At the ML-r²SCAN level, LaRuHfSn [P4mm] shows an intraband plasma frequency of 3.62 eV. At the ML-r²SCAN level, MnGa8Fe6Ge7Ir6 [C2] shows an intraband plasma frequency of 1.88 eV.